Rough figures, taken from calculations and perturbed at random

[approximate HSE06] monoclinic HfO2 (space group P2_1/c, No. 14), nearest-neighbor F_i–Nb_Hf pair (remark: Nb_Hf–F_i can rearrange into a lower defect; F_i can rearrange into a lower defect): binding energy (positive if they attract) (Nb_Hf(+1) + F_i(-1) → Nb_Hf–F_i(0)) = 0.44 eV